Machine-learning estimates, not calculations

We ran ML-predicted HSE06 on the Sc_Al substitutional defect and interstitial C side by side in w-AlN and found that its binding energy (positive if they attract) (Fermi level at mid-gap) is 0.54 eV. When As on Hf's site next to F on O's site in monoclinic HfO2 is calculated with surrogate HSE06, the binding energy (positive if they attract) (As_Hf(+1) + F_O(+1) → As_Hf–F_O(+2)) is 0.02 eV. When the Ti_Zr substitutional defect next to a single N interstitial in monoclinic ZrO2 (space group P21/c) is calculated with ML-predicted HSE06, the Fermi-level-dependent binding energy at mid-gap is 0.41 eV. We ran ML-estimated HSE06 on a F interstitial beside Cl replacing a N atom in wurtzite GaN and found that its binding energy (positive if they attract) (Fermi level at mid-gap) is 1.39 eV. When Ca in place of one Be atom next to S substituting for O in wurtzite BeO (space group P63mc) is calculated with estimated HSE06, the binding energy of the pair in charge state +2 is 1.75 eV. We ran ML-HSE06 on the Y_Hf-V_Zr complex in HfZrO4 (space group Pc) (an ordered alloy) and found that its charge-conserving binding energy for Y_Hf(-1) + v_Zr(-1) → Y_Hf–v_Zr(-2) is 0.18 eV. When a vacant Si site in the first coordination shell of one S atom in place of a host O atom in ZrSiO4 (space group I41/amd) is calculated with surrogate HSE06, the binding energy in the neutral charge state is 4.86 eV. When the Be_Si-V_Si complex in silicon is calculated with ML-predicted HSE06, the binding energy (attraction positive) for Be_Si(-2) + v_Si(0) → Be_Si–v_Si(-2) is 0.82 eV. When Si on Al's site next to interstitial K in α-Al2O3 is calculated with surrogate HSE06, the pair binding energy (Si_Al(-1) + K_i(-1) → Si_Al–K_i(-2)) is 2.37 eV. When Ca on the In sublattice and Hf occupying one In site side by side in cubic In2O3 is calculated with ML-HSE06, the binding energy (Fermi level at mid-gap) is 0.54 eV. We ran ML-predicted HSE06 on the Te_P-Y_In pair in zinc-blende InP and found that its binding energy for all-neutral constituents is 0.02 eV. When substitutional C on the O site as a nearest neighbour of the Fe_Ga substitutional defect in beta-Ga2O3 is calculated with ML-estimated HSE06, the association energy for C_O(+4) + Fe_Ga(+1) → C_O–Fe_Ga(+5) is 0.16 eV. When a nearest-neighbor pair of a Si atom occupying a Mo site and a Hf atom occupying a Mo site in bulk 2H-MoS2 is calculated with estimated HSE06, the reaction energy gain for Hf_Mo(-1) + Si_Mo(0) → Hf_Mo–Si_Mo(-1) is 0.48 eV. When a complex of fluorine replacing a carbon atom and a manganese interstitial in 4H-SiC is calculated with ML-HSE06, the pair binding energy at total charge +2 is 1.18 eV. We ran estimated HSE06 on N on O's site next to Sr on Si's site in α-quartz SiO2 and found that its energy released by the reaction N_O(+1) + Sr_Si(+1) → N_O–Sr_Si(+2) is 3.81 eV. We ran ML-estimated HSE06 on the V_Sn defect adjacent to an interstitial Cu atom in rutile SnO2 and found that its binding energy with the Fermi level at the valence band's top is 1.83 eV. We ran estimated HSE06 on one H atom in an interstitial position next to Lu occupying one Ge site in diamond-cubic Ge (space group Fd-3m) and found that its E_B (neutral) is 1.59 eV. We ran estimated HSE06 on F on S's site next to Na on Zn's site in zinc-blende ZnS (space group F-43m) and found that its Fermi-level-dependent binding energy at the conduction band's bottom is 0.59 eV. We ran estimated HSE06 on the C_i-Cl_i complex in C (space group Fd-3m) and found that its defect-pair binding energy for C_i(0) + Cl_i(0) → C_i–Cl_i(0) is 4.43 eV.